Values estimated by a neural network for possibly hypothetical materials (not simulated directly)

1. K2Sb4O11 (001) surface [C2/m, #12], from the bulk band edges: ML-r2SCAN meta-GGA VBM depth below vacuum 6.95 eV
2. orthorhombic BiF3(101) on a hexagonal MoSe2(0001) substrate: ML-r2SCAN+rVV10 (remark: this method failed a lab check) ideal work of separation 0.29 J m-2
3. V2Mn21B6 [Fm-3m, #225]: ML-r2SCAN meta-GGA average linear thermal expansion coefficient at 300 K 12.3 ppm/K
4. Ca2HoInSe5 [Cm], (20-1) surface, from the bulk band edges: ML-HSE06 hybrid DFT (remark: 4f levels left out) VBM depth below vacuum 5.72 eV
5. LaVO4 [Pnc2], V on La's site: ML-HSE06 hybrid DFT (remark: further charges may be stable) acceptor level (0/−1) above Ev 3.27 eV
6. melt-quenched amorphous P6Ba37Ge57: ML-r2SCAN with HSE06's shift (remark: a learned potential made the glass; this method failed a lab check) predicted E_Tauc 1.51 eV
7. MgP2O6 [C2/c], S on O's site: ML-r2SCAN with HSE06 band edges (remark: further charges may be stable) donor level (+1/0) above Ev 1.29 eV
8. manganese metal [Im-3m, #229], dilute Au impurity: ML-r2SCAN meta-GGA solution energy relative to the elemental solute -0.13 eV